Crystal	Space group	Case	Theory	Remark	Defect formation energy at mid-gap [eV]
Li4Sn3Se8	R-3m	Pd_Se, under the most favorable growth conditions for the defect	ML-r2SCAN with HSE06 band edges	further charges may be stable	1.09
magnesium selenide (MgSe)	Fm-3m	Li_Mg, under the most favorable growth conditions for the defect	ML-r2SCAN with HSE06 band edges	further charges may be stable	-0.27
La6Sc10WO27	P-1	O_W, under the most favorable growth conditions for the defect	ML-r2SCAN with HSE06 band edges	further charges may be stable	5.72
ordered BeTe0.75Se0.25	P-4m2	Be_i, under the most favorable growth conditions for the defect	ML-r2SCAN with HSE06 band edges	further charges may be stable	3.41
ordered CdTe0.25S0.75	P-43m	Cd_i, under the most favorable growth conditions for the defect	ML-r2SCAN with HSE06 band edges	further charges may be stable	0.64
silver bismuth telluride (AgBiTe2)	I-42d	Pb_Bi, under the most favorable growth conditions for the defect	ML-r2SCAN+rVV10 with HSE06 band edges	further charges may be stable	0.11
Y6MgTi7W3O33	P-1	O_i, under the most favorable growth conditions for the defect	ML-r2SCAN with HSE06 band edges	further charges may be stable	2.51
Cu2CdGeSe2S2	Fmm2	N_S, under the most favorable growth conditions for the defect	ML-r2SCAN with HSE06 band edges	further charges may be stable	2.62
AcTiO3Cl	C2/m	Cl on Ti's site, in the growth that favours it most	ML-r2SCAN with HSE06 band edges	further charges may be stable	3.62
CdSiAsP	Cc	Tb_Cd, under the most favorable growth conditions for the defect	ML-r2SCAN with HSE06 band edges	further charges may be stable	1.89
gittinsite (CaZrSi2O7)	-	Cl_O, under the most favorable growth conditions for the defect	ML-r2SCAN with HSE06 band edges	further charges may be stable	0.98
As2TeO6	P4122	C on O's site, in the growth that favours it most	ML-r2SCAN+rVV10 with HSE06 band edges	further charges may be stable	5.28